Crystal, Space group, System, Theory, Remark, Result
Y2SiO5, "P2_1/c, No. 14", niobium replacing yttrium, ML-r2SCAN with HSE06 band edges, further charges may be stable, trap level E_t − E_v (0/1-) 5.28 eV
HfMoCu, "P4/nmm, No. 129", -, ML-DFT-r2SCAN, -, heat of formation -0.16 eV atom⁻¹
Al2Cr3O12, "Pbcn, No. 60", -, ML-DFT-r2SCAN, -, estimated energy band gap 2.62 eV
Si3Ge2Bi5Pt25, "P4/mmm, No. 123", -, ML-DFT-r2SCAN, -, electron-phonon resistivity at 300 K 54 micro-ohm cm
Ba2Ge3O8, "P2_1/c, No. 14", (001) surface, ML-DFT-r2SCAN, -, IP 5.44 eV
SrO(110) with an Al(111) overlayer, -, -, ML-r2SCAN+rVV10, this method failed a lab check, interfacial work of separation 1.54 J/m^2
GaPO4(01−12) with a Sn(100) overlayer, -, -, ML-r2SCAN+rVV10 with HSE06 band edges, -, electron injection barrier 2.42 eV
Sb2N5F11, "C2/c, No. 15", native antimony interstitial, ML-r2SCAN+rVV10 with HSE06 band edges, further charges may be stable, trap level E_t − E_v (0/1-) 5.07 eV
TeO3, P-1, "Sn on Te's site, in the growth that favours it most", ML-r2SCAN with HSE06 band edges, further charges may be stable, formation energy for E_F in the middle of the band gap 4.07 eV
NiSi(111) with a Mg(0001) overlayer, -, -, ML-r2SCAN+rVV10, this method failed a lab check, interfacial work of separation 2.17 J/m^2
Mg4In2O7, "P-1, No. 2", -, ML-TASK, -, estimated energy band gap 4.03 eV
a-In54Ga20Se26 (at.%), -, -, ML-r2SCAN+rVV10, a learned potential made the glass, elastic modulus (E) 42.5 GPa
SrLa2Sn9, P4/mmm, -, ML-DFT-r2SCAN, -, Drude plasma frequency 5.87 eV
Pb3Ga3TaSi2O14, P21, -, ML-DFT-r2SCAN, without LO-TO splitting, highest-frequency Γ mode without LO–TO splitting 1024 cm⁻¹
Ti3IrC, "Imma, No. 74", (001) surface, ML-r2SCAN+rVV10, -, surface energy γ 2.68 J/m^2
a-Ge41Te41Se18 (at.%), -, -, ML-r2SCAN+rVV10, a learned potential made the glass, elastic modulus (E) 24.1 GPa
Tl2Zr2SnSe6, Pm-3m, -, ML-DFT-HSE06, -, estimated energy band gap 0.45 eV
SrTl(111) (Pm-3m) covered by Hf2S(0001) (P6_3/mmc), -, -, ML-r2SCAN+rVV10, this method failed a lab check, interfacial work of separation 2.35 J/m^2
Cr3Pb deposited on a-SiO2, -, -, ML-DFT-r2SCAN, a learned potential made the glass, unrelaxed W_sep 0.08 J/m^2
CuAlTe2, "Pna2_1, No. 33", (010) surface, ML-r2SCAN+rVV10, -, IP 5.08 eV
ThMg2Ba, "P4/mmm, No. 123", -, ML-DFT-r2SCAN, -, G-modulus 17.3 GPa
ordered Mg0.25Cd0.75Se, "I-42m, No. 121", -, ML-DFT-HSE06, -, estimated energy band gap 2.03 eV
La2MgTiO6, "R-3, No. 148", (02-21) surface, ML-DFT-PBEsol, -, surface energy γ 1.32 J/m^2
SrCu2F8, I-4, -, ML-DFT-r2SCAN, -, CBM effective mass 14.8 m0
ordered CdTe0.5Se0.5, "P-4m2, No. 115", chromium replacing cadmium, ML-DD-RSH-CAM, further charges may be stable, trap level E_t − E_v (1+/0) 0.25 eV
Fr2OsF6, "P-3m1, No. 164", -, ML-DFT-r2SCAN, -, heat of formation -2.50 eV atom⁻¹
Y4Sb3, I-43d, -, ML-r2SCAN+rVV10, -, Drude plasma frequency 1.94 eV
La2Al2Ge3, "C2/m, No. 12", -, ML-r2SCAN+rVV10, -, estimated energy band gap 0.00 eV
C14H15N3, P-1, "(010) surface, from the bulk band edges", ML-DFT-r2SCAN, -, IP 4.97 eV
LaAg6Ga2, P4/mmm, -, ML-DFT-r2SCAN, -, Drude plasma frequency 5.10 eV
Ni9O8(O2), "P2_1/c, No. 14", -, ML-r2SCAN+U+rVV10, -, heat of formation -1.14 eV atom⁻¹
Sr3As2O, "P4/mbm, No. 127", (100) surface, ML-DFT-r2SCAN, -, IP 2.10 eV